{"compound": "trigonal Al2O6Te", "space_group": "P321, #150", "method": "ML-DFT (r2SCAN)", "remark": "without LO-TO splitting", "highest-frequency Γ mode without LO–TO splitting [cm^-1]": 837}